Estimated by a model fitted to DFT

beta-silicon nitride in P63/m, As–O complex (As_Si–O_i)
functional: ML-predicted HSE06
remark: shallow levels aren't counted
transition level above valence band (+1/0): 1.52 eV

HfO2 in Pca21, S migration by the interstitial mechanism, polar orthorhombic, charge 0
functional: estimated r2SCAN
migration barrier: 1.05 eV

CdTe (cadmium telluride), Ga–Si complex (GaCd–SiTe)
functional: estimated HSE06
binding energy (positive if they attract) (Ga_Cd(+1) + Si_Te(-2) → Ga_Cd–Si_Te(-1)): 0.9 eV

zinc-blende AlAs in F-43m, Mg on Al's site next to Si on Al's site
functional: estimated HSE06
binding energy (positive if they attract) (between neutral defects): 2.49 eV

InP (indium phosphide), Ga–Sn complex (GaP–SnIn)
functional: surrogate HSE06
remark: shallow levels aren't counted
transition level above valence band (+2/+1): 0.14 eV

4H-SiC in P63mc, Al on Si's site next to interstitial N
functional: estimated HSE06
binding energy (positive if they attract) (Al_Si(-1) + N_i(-1) → Al_Si–N_i(-2)): -0.31 eV

HfZrO4 (HZO) in Pc, F–Fe complex (F_O–Fe_i), ordered alloy structure
functional: estimated HSE06
binding energy (positive if they attract) (F_O(0) + Fe_i(-1) → F_O–Fe_i(-1)): 0.68 eV

bixbyite indium oxide in Ia-3, Y–vacancy complex (YIn–VIn)
functional: ML-predicted HSE06
binding energy (positive if they attract) (Y_In(0) + v_In(-3) → Y_In–v_In(-3)): 0.17 eV

Y3Al5O12 (YAG) in Ia-3d, B interstitial migration, garnet, q = +1
functional: surrogate HSE06
migration barrier: 1.25 eV

corundum (alumina), Be–Ge complex (BeAl–GeAl)
functional: estimated HSE06
binding energy (positive if they attract) (Be_Al(0) + Ge_Al(+1) → Be_Al–Ge_Al(+1)): 0.24 eV

wurtzite beryllium oxide in P63mc, C–Ta complex (CO–TaBe)
functional: estimated HSE06
remark: shallow levels aren't counted
transition level above valence band (-1/-3): 8.84 eV

hexagonal La2O3 in P-3m1, C on O's site next to S on O's site
functional: ML-HSE06
binding energy (positive if they attract) (C_O(+4) + S_O(0) → C_O–S_O(+4)): 1.15 eV

GaN (gallium nitride), Hf–Ga complex (Hf_Ga–Ga_i)
functional: ML-estimated HSE06
binding energy (positive if they attract) (between neutral defects): 0.65 eV

Si (silicon), Ag–Cl complex (Ag_Si–Cl_i)
functional: ML-estimated HSE06
binding energy (positive if they attract) (Ag_Si(0) + Cl_i(+1) → Ag_Si–Cl_i(+1)): 0.87 eV

monoclinic ZrO2 in P21/c, Cl on O's site next to interstitial vanadium (V, which isn't a vacancy)
functional: estimated HSE06
binding energy (positive if they attract) (Cl_O(+1) + vanadium_i(0) → Cl_O–vanadium_i(+1)): 0.24 eV

GaP (gallium phosphide), In–H complex (In_Ga–H_i)
functional: ML-estimated HSE06
remark: shallow levels aren't counted
transition level above valence band (+1/-1): 1.29 eV

CaF2 in Fm-3m, B on Ca's site next to interstitial K
functional: ML-predicted HSE06
binding energy (positive if they attract) (Fermi level at mid-gap): 0.27 eV

GaAs (gallium arsenide), S interstitial migration, q = +1
functional: ML-predicted r2SCAN
migration barrier: 1.14 eV

MgO (magnesium oxide), vacancy-assisted diffusion of substitutional Ba on Mg sites, q = -2
functional: surrogate r2SCAN
migration barrier: 2.6 eV

2H-tungsten diselenide, Mn–Mn complex (MnW–MnW)
functional: estimated HSE06
binding energy (positive if they attract) (Fermi level at the valence band's top): -0.37 eV

B4 ZnO, K on Zn's site next to interstitial K
functional: ML-HSE06
binding energy (positive if they attract) (K_Zn(-1) + K_i(+1) → K_Zn–K_i(0)): 0.71 eV